Rough figures, taken from calculations and perturbed at random.

Approximate DFT (r2SCAN) | a Σ = 17 (410) CSL boundary in copper whose large-volume site is occupied by a substitutional sulfur impurity | per-defect segregation energy | about -1.4 eV
According to approximate r2SCAN (VASP, on a learned potential's structure, cutoff ev: 450, mesh ang: 32), the per-defect segregation energy for a Σ27(115) CSL boundary in copper with S substituted for the loosely packed Cu atom equals about -0.28 eV.
What does approximate HSE06 (Ansatz, on a learned potential's structure, coarse mesh) give for the per-defect segregation energy of the Σ19(331) Rh GB (variant 2, supercell ×3) with H_i at site 2 and O_Rh at the tight site? -0.01 eV.
The table lists the approximate DFT (r2SCAN) per-defect segregation energy for a Σ = 17 (223) CSL boundary in copper whose large-volume site is occupied by a substitutional sulfur impurity as about -0.43 eV.
Next is the W Σ11(332) grain boundary with O at interstitial site 3 and H substituted at the loose site, where approximate DFT (r2SCAN) puts the per-defect segregation energy at -1.73 eV.
[approximate HSE06 (Ansatz, on a learned potential's structure, coarse mesh)] The per-defect segregation energy for a Σ13(320) iridium grain boundary with chlorine replacing the host atom at the large-volume site is -4.0 eV.
This section concerns the W Σ3(112) grain boundary with S substituted at the loose site (4× supercell), whose per-defect segregation energy in approximate DFT (r2SCAN) is -0.46 eV.
When the Ru (10-15) GB co-doped with C (interstitial positions 1 and 3) and O (small-volume substitutional position) is treated with approximate r2SCAN (Ansatz, on a learned potential's structure, coarse mesh), the per-defect segregation energy is about -1.64 eV.
If approximate r2SCAN (VASP, on a learned potential's structure, cutoff ev: 450, mesh ang: 32, semicore: True) is used for the Σ = 11 (332) boundary in molybdenum with sulfur segregated to both the large-volume and the small-volume substitutional site, the resulting per-defect segregation energy is -1.41 eV.
Turning to the C-doped Ru (10-11) grain boundary (dopant at interstitial position 3, cell enlarged 2-fold), the approximate HSE06 (Ansatz, on a learned potential's structure, coarse mesh) per-defect segregation energy amounts to about 0.10 eV.
Property: per-defect segregation energy; system: a Σ11(332) grain boundary in Rh, second form, with S in hole 1, in a 2-fold cell; approximate DFT (r2SCAN) value: about -2.7 eV.
At the approximate r2SCAN (Ansatz, relaxing) level, the per-defect segregation energy for the Σ3(111) GB of Cu with C_i at site 3 and vacancies V_Cu at the loose site and the tight site (3× cell) is about -0.25 eV.
For the Σ19(331) Rh GB (variant 2, supercell ×3) with H_i at site 2 and O_Rh at the tight site, approximate r2SCAN (Ansatz, on a learned potential's structure, coarse mesh) gives the per-defect segregation energy as about -0.49 eV.
In the approximate r2SCAN (VASP, on a learned potential's structure, cutoff ev: 450, mesh ang: 32) description of Cu Σ3(110) twist GB with a V_Cu vacancy (loose site), the per-defect segregation energy is about 0.05 eV.
For reference, the approximate r2SCAN (Ansatz, relaxing) per-defect segregation energy for a Σ5(310) copper grain boundary with carbon occupying interstitial position 1 is -0.87 eV.
For the per-defect segregation energy of a Σ27(115) grain boundary in Cu with O at interstitial site 1, approximate HSE06 (Ansatz, on a learned potential's structure, coarse mesh) yields about -1.01 eV.
The approximate DFT (r2SCAN) prediction for the per-defect segregation energy of the Co Σ19(331) GB with F_i at site 1 is about -2.36 eV.
